Surrogate-model predictions

Q: What does surrogate r²SCAN+rVV10 give for the Ir (111)/BiOCl (001) interface (remark: this method failed a lab check: a work of adhesion's change between two substrates)?
A: The interface separation energy is 0.43 J/m².

Task: estimate the surrogate r²SCAN+rVV10 result for the cubic TiIr3 (100)/cubic Ti2C (100) interface.
Answer: work of separation per unit area 4.96 J/m²

Task: estimate the surrogate r²SCAN+rVV10 result for the tetragonal Sn (101)/hexagonal ZrB2 (10-11) interface.
Answer: work of separation per unit area 2.07 J/m²

Task: estimate the surrogate r²SCAN+rVV10 result for the hexagonal AuSn (10-11)/tetragonal CuAu (110) interface.
Answer: work of separation per unit area 1.97 J/m²

Q: What does surrogate r²SCAN+rVV10 give for the hexagonal LiPd (10-11)/cubic SiGe (110) interface (remark: this method failed a lab check: work of separation)?
A: The work of separation per unit area is 2.35 J/m².

Task: estimate the surrogate r²SCAN+rVV10 result for R-3m PtCoO2(0001) on P3121 IrGe4(0001).
Answer: work of separation per unit area 4.61 J/m²

Q: What does surrogate r²SCAN+rVV10 give for the orthorhombic Cu3Al (100)/hexagonal LaCu2 (10-11) interface?
A: The work of separation per unit area is 2.47 J/m².

Q: What does surrogate r²SCAN+rVV10 give for the cubic TiW (100) [bcc (100)]/tetragonal Rb2CaH4 (001) interface (remark: this method failed a lab check: work of separation)?
A: The work of separation per unit area is 0.73 J/m².

Q: What does surrogate r²SCAN+rVV10 give for the cubic Ta (111)/tetragonal LaCuOS (001) interface (remark: this method failed a lab check: work of separation)?
A: The work of separation per unit area is 3.49 J/m².

Task: estimate the surrogate r²SCAN+rVV10 result for the hexagonal Zr5Al3C (0001)/cubic SrF2 (111) interface (remark: this method failed a lab check: work of separation).
Answer: work of separation per unit area 0.84 J/m²

Q: What does surrogate r²SCAN+rVV10 give for Fm-3m Ir(111) on I-42d AgAlSe2(101) (remark: this method failed a lab check: work of separation)?
A: The work of separation per unit area is 1.88 J/m².

Q: What does surrogate r²SCAN+rVV10 give for Pm-3m Ba3SnO(110) on Fm-3m Al(110)?
A: The work of separation per unit area is 1.12 J/m².

Task: estimate the surrogate r²SCAN+rVV10 result for the cubic MgRh2O4 (110)/hexagonal SrAs (10-10) interface.
Answer: work of separation per unit area 3.44 J/m²

Q: What does surrogate r²SCAN+rVV10 give for Pm-3m ErMg(100) on Fd-3m Si(100) (remark: this method failed a lab check: work of separation)?
A: The work of separation per unit area is 3.86 J/m².

Task: estimate the surrogate r²SCAN+rVV10 result for the rhombohedral PtTe (0001)/cubic Nb3Pt (110) interface.
Answer: work of separation per unit area 2.33 J/m²

Task: estimate the surrogate r²SCAN+rVV10 result for P63/mmc Mg(10-10) on Pnma TiB(101).
Answer: work of separation per unit area 2.47 J/m²

Q: What does surrogate r²SCAN+rVV10 give for the cubic Ca (111)/cubic YPd3 (111) interface?
A: The work of separation per unit area is 2.26 J/m².

Q: What does surrogate r²SCAN+rVV10 give for Pm-3m NbIr3(110) on Fm-3m YP(100)?
A: The work of separation per unit area is 3.28 J/m².

Task: estimate the surrogate r²SCAN+rVV10 result for the tetragonal CaCrO4 (101)/tetragonal CdSnAs2 (110) interface.
Answer: work of separation per unit area 0.55 J/m²

Task: estimate the surrogate r²SCAN+rVV10 result for the tetragonal TiGa3 (101)/tetragonal NiSi3P4 (100) interface (remark: this method failed a lab check: work of separation).
Answer: work of separation per unit area 2.45 J/m²

Task: estimate the surrogate r²SCAN+rVV10 result for the cubic Ni (100)/cubic PtIn2 (110) interface.
Answer: work of separation per unit area 3 J/m²

Task: estimate the surrogate r²SCAN+rVV10 result for the cubic TiW (110) [bcc (110)]/monoclinic HfSe3 (001) interface (remark: this method failed a lab check: work of separation).
Answer: work of separation per unit area 3.19 J/m²

Q: What does surrogate r²SCAN+rVV10 give for the cubic TmTl (110)/rhombohedral KPrO2 (10-14) interface (remark: this method failed a lab check: work of separation)?
A: The work of separation per unit area is 0.92 J/m².

Task: estimate the surrogate r²SCAN+rVV10 result for the cubic Na (110)/hexagonal C (0001) interface.
Answer: work of separation per unit area 0.45 J/m²

Task: estimate the surrogate r²SCAN+rVV10 result for the orthorhombic Al2TiO5 (011)/monoclinic HgCdO2 (100) interface.
Answer: work of separation per unit area 0.87 J/m²

Task: estimate the surrogate r²SCAN+rVV10 result for Fm-3m Th(100) on Cmc21 Si2N2O(010) (remark: this method failed a lab check: work of separation).
Answer: work of separation per unit area 2.5 J/m²

Q: What does surrogate r²SCAN+rVV10 give for the orthorhombic IrSi (101)/cubic ZnSe (110) interface (remark: this method failed a lab check: work of separation)?
A: The work of separation per unit area is 0.86 J/m².

Q: What does surrogate r²SCAN+rVV10 give for the cubic Cs (100)/cubic Na (110) interface?
A: The work of separation per unit area is 0.24 J/m².

Q: What does surrogate r²SCAN+rVV10 give for the orthorhombic V6Si5 (010)/cubic ScRh3 (100) interface?
A: The work of separation per unit area is 5.46 J/m².

Task: estimate the surrogate r²SCAN+rVV10 result for P-3m1 TiS2(0001) on P-3m1 CaI2(0001).
Answer: work of separation per unit area 0.22 J/m²

Task: estimate the surrogate r²SCAN+rVV10 result for the cubic Cu (100)/orthorhombic FeAl6 (100) interface.
Answer: work of separation per unit area 2.78 J/m²

Task: estimate the surrogate r²SCAN+rVV10 result for Fd-3m LaRh2(111) on P63mc AlN(0001)B (remark: this method failed a lab check: work of separation).
Answer: work of separation per unit area 2.64 J/m²